Estimates only: a machine-learned model predicted what each named method would give, and no value below is a calculation or measurement. Some random noise has been added.

Density functional theory with surrogate r²SCAN puts the interface segregation energy for the Te_Si substitutional defect at the interface between Lu and Si(110) (remark: an idealized interface) at -2.3 eV.
With the surrogate r²SCAN functional, the film-substrate work of separation (including relaxation, with the impurity remaining on the surface where it is more stable) for the NiAl(110)/rutile-type MgF$_2$(110) junction incorporating N at a coverage of 0.57 ML (remark: not checked against measurements) works out to 0.08 J/m2.
For an interface holding N at 2/3 monolayer coverage between Al(001) and Al$_2$O$_3$(0001) (corundum type) (remark: not checked against measurements), the relaxed work of adhesion at the surrogate r²SCAN level of theory is 1.3 J/m2.
The short answer is that the surrogate r²SCAN dopant segregation energy for the Cl interstitial at the buried interface of Ti$_2$Cu$_3$-covered Ge(001) (remark: an idealized interface) is -3.4 eV.
